Machine-learning estimates, not calculations

Compound & Theory & Remark & W$_{sep}$ [J m⁻²] \\
\hline
tetragonal Zr$_{2}$Si(001)/β′-NbRu(101) interface & surrogate r2SCAN+rVV10 & - & 4.1 \\
orthorhombic CuTe(001)/tetragonal Cu$_{2}$ZnGeSe$_{4}$(101) interface & surrogate r2SCAN+rVV10 & this method failed a lab check: work of separation & 0.23 \\
orthorhombic ScSi(010)/perovskite Ti$_{3}$AlC(110) interface & surrogate r2SCAN+rVV10 & - & 3.44 \\
cubic ZrC(100)/orthorhombic SrSi$_{6}$N$_{8}$(100) interface & surrogate r2SCAN+rVV10 & this method failed a lab check: work of separation & 2.54 \\
tetragonal ZrO$_{2}$(101)/cubic SrF$_{2}$(111) interface & surrogate r2SCAN+rVV10 & - & 0.91 \\
cubic Fe$_{4}$N(100)/cubic SrZrO$_{3}$(100) interface & surrogate r2SCAN+rVV10 & this method failed a lab check: work of separation & 2.34 \\
CsCl-type TmTl(110)/hexagonal LaZn$_{5}$(0001) interface & surrogate r2SCAN+rVV10 & - & 2.25 \\
Al$_{3}$Sc(111) deposited on wurtzite-type ZnO(11$\bar{2}$0) & surrogate r2SCAN+rVV10 & this method failed a lab check: a work of adhesion's change between two substrates & 1.97 \\
Fm-3m Ca(110) on I4/mcm Pt3Ge(101) & surrogate r2SCAN+rVV10 & - & 3.18 \\
cubic Na$_{2}$S(110)/rock-salt NaI(110) interface & surrogate r2SCAN+rVV10 & - & 0.66 \\
orthorhombic PtGe$_{2}$(010)/cubic Ca(111) interface & surrogate r2SCAN+rVV10 & - & 2.18 \\
cubic Cu$_{3}$Au(110)/cubic BaF$_{2}$(111) interface & surrogate r2SCAN+rVV10 & this method failed a lab check: work of separation & 0.69 \\
pyrite-type PdSb$_{2}$(100)/orthorhombic V$_{6}$Si$_{5}$(110) interface & surrogate r2SCAN+rVV10 & - & 2.13 \\
hexagonal Ti$_{2}$GaC(0001)/tetragonal Ta$_{3}$B$_{2}$(100) interface & surrogate r2SCAN+rVV10 & - & 4.55 \\
orthorhombic SrRuO$_{3}$(010)/cubic La(100) interface & surrogate r2SCAN+rVV10 & - & 5.26 \\
tetragonal BaWO$_{4}$(101)/tetragonal BaO$_{2}$(110) interface & surrogate r2SCAN+rVV10 & - & 0.55 \\
TiAl(101) on WB(110) (α-MoB structure) & surrogate r2SCAN+rVV10 & this method has passed no lab check, and failed one on pairs that react & 3.81 \\
Na(110) deposited on C(110) (diamond type) & surrogate r2SCAN+rVV10 & this method failed its lab check & 1.56 \\
cubic CoSi$_{2}$(111)/chalcopyrite AgAlTe$_{2}$(101) interface & surrogate r2SCAN+rVV10 & this method failed a lab check: work of separation & 1.12 \\
Fm-3m YH2(110) on P4/mbm Hf3Si2(100) & surrogate r2SCAN+rVV10 & - & 2.26 \\
bcc Mo(110)/cubic C(111) interface & surrogate r2SCAN+rVV10 & this method failed a lab check: work of separation & 5.87 \\
cubic CdS(110)/δ-ZnCl$_{2}$(010) interface & surrogate r2SCAN+rVV10 & - & 0.6 \\
fcc Ag(100)/hexagonal NiSb(0001) interface & surrogate r2SCAN+rVV10 & - & 2.39 \\
fcc Ag(111)/corundum-type Mg$_{4}$Nb$_{2}$O$_{9}$(0001) interface & surrogate r2SCAN+rVV10 & this method failed a lab check: work of separation & 0.8 \\